# A fitted model's guesses for materials that may not exist (not calculations)

Within ML-r2SCAN+rVV10, a-Si-Ga-Li-Te (23 at.% Ga, 17 at.% Li and 10 at.% Te, balance Si) (remark: a learned potential made the glass) is found to have a density of 3.9 g/cm³.
Within ML-r2SCAN+rVV10, amorphous Si78Ni22 oxynitride with 51% N (remark: a learned potential made the glass) is found to have a density of 3.1 g/cm³.
Within ML-r2SCAN+rVV10, amorphous Si52Al28Mo20 oxynitride with 11% N (remark: a learned potential made the glass) is found to have a density of 3.1 g/cm³.
amorphous As19Ga10Te71 was studied in ML-r2SCAN+rVV10 (remark: a learned potential made the glass), where its density equals 5.5 g/cm³.
Within ML-r2SCAN+rVV10, a-Te-Sb-Ge-S (25 at.% Sb, 6 at.% Ge and 4 at.% S, balance Te) (remark: a learned potential made the glass) is found to have a density of 5.7 g/cm³.
Within ML-r2SCAN+rVV10, a-Se-Te-Zn-Si (22 at.% Te, 20 at.% Zn and 18 at.% Si, balance Se) (remark: a learned potential made the glass) is found to have a density of 4.2 g/cm³.
Within ML-r2SCAN+rVV10, a-Ta-Al-Ge-O (cation ratio Ta:Al:Ge = 62:21:17) (remark: a learned potential made the glass) is found to have a density of 6.3 g/cm³.
amorphous Zr79Si21 oxynitride with 48% N was studied in ML-r2SCAN+rVV10 (remark: a learned potential made the glass), where its density equals 5.1 g/cm³.
a-Zn-Hf-In-O (cation ratio Zn:Hf:In = 68:25:7) was studied in ML-r2SCAN+rVV10 (remark: a learned potential made the glass), where its density equals 6.9 g/cm³.
a-Ge-Se-Te-S (33 at.% Se, 21 at.% Te and 9 at.% S, balance Ge) was studied in ML-r2SCAN+rVV10 (remark: a learned potential made the glass), where its density equals 4.6 g/cm³.
amorphous Hf75Te25 oxide was studied in ML-r2SCAN+rVV10 (remark: a learned potential made the glass), where its density equals 8.2 g/cm³.
a-Mg33.4Si16.5O17.5N32.6 was studied in ML-r2SCAN+rVV10 (remark: a learned potential made the glass), where its density equals 2.9 g/cm³.
amorphous Sb26Te67Se7 was studied in ML-r2SCAN+rVV10 (remark: a learned potential made the glass), where its density equals 5.8 g/cm³.
Within ML-r2SCAN+rVV10, amorphous Ge39Ta32Ti18Si11 oxide (remark: a learned potential made the glass) is found to have a density of 4.9 g/cm³.
Within ML-r2SCAN+rVV10, a-Si-In-Zn-O (cation ratio Si:In:Zn = 39:33:28) (remark: a learned potential made the glass) is found to have a density of 4.7 g/cm³.
Within ML-r2SCAN+rVV10, amorphous Zn62Si38 oxide (remark: a learned potential made the glass) is found to have a density of 4.1 g/cm³.
a-Se-As-Sb-Te (17 at.% As, 15 at.% Sb and 6 at.% Te, balance Se) was studied in ML-r2SCAN+rVV10 (remark: a learned potential made the glass), where its density equals 4.8 g/cm³.
a-Zn-Hf-Si-O (cation ratio Zn:Hf:Si = 44:30:26) was studied in ML-r2SCAN+rVV10 (remark: a learned potential made the glass), where its density equals 6.0 g/cm³.
a-Bi15.8Ti12.4Si9.4O52.4N10 was studied in ML-r2SCAN+rVV10 (remark: a learned potential made the glass), where its density equals 5.9 g/cm³.
Bi-As-Zr amorphous alloy (34 at.% As and 22 at.% Zr, balance Bi) was studied in ML-r2SCAN+rVV10 (remark: a learned potential made the glass), where its density equals 7.6 g/cm³.
Within ML-r2SCAN+rVV10, a-Ga-Sn-Zn-O (cation ratio Ga:Sn:Zn = 56:24:20) (remark: a learned potential made the glass) is found to have a density of 5.7 g/cm³.
a-PbGeSe2 was studied in ML-r2SCAN+rVV10 (remark: a learned potential made the glass), where its density equals 5.8 g/cm³.
Within ML-r2SCAN+rVV10, a-Te-Ge-Si (17 at.% Ge and 2 at.% Si, balance Te) (remark: a learned potential made the glass) is found to have a density of 5.4 g/cm³.
Within ML-r2SCAN+rVV10, a-Hf-Al-Sr-La-O (cation ratio Hf:Al:Sr:La = 48:22:19:11) (remark: a learned potential made the glass) is found to have a density of 6.8 g/cm³.
a-Se-As-Si (30 at.% As and 15 at.% Si, balance Se) was studied in ML-r2SCAN+rVV10 (remark: a learned potential made the glass), where its density equals 3.9 g/cm³.
amorphous Ge59Sb9Te25S7 was studied in ML-r2SCAN+rVV10 (remark: a learned potential made the glass), where its density equals 5.3 g/cm³.
amorphous Si71La20B9 oxynitride with 16% N was studied in ML-r2SCAN+rVV10 (remark: a learned potential made the glass), where its density equals 3.4 g/cm³.
Within ML-r2SCAN+rVV10, a-La-Ti-Ta-W-O (cation ratio La:Ti:Ta:W = 41:25:22:12) (remark: a learned potential made the glass) is found to have a density of 6.3 g/cm³.
amorphous Ta86Al14 oxide was studied in ML-r2SCAN+rVV10 (remark: a learned potential made the glass), where its density equals 7.0 g/cm³.
Within ML-r2SCAN+rVV10, a-La-Ta-O (cation ratio La:Ta = 84:16) (remark: a learned potential made the glass) is found to have a density of 6.6 g/cm³.
Within ML-r2SCAN+rVV10, a-Ba-Ta-Al-Ge-O (cation ratio Ba:Ta:Al:Ge = 35:32:18:15) (remark: a learned potential made the glass) is found to have a density of 5.8 g/cm³.
a-(Ti0.81Te0.19)O2 was studied in ML-r2SCAN+rVV10 (remark: a learned potential made the glass), where its density equals 4.3 g/cm³.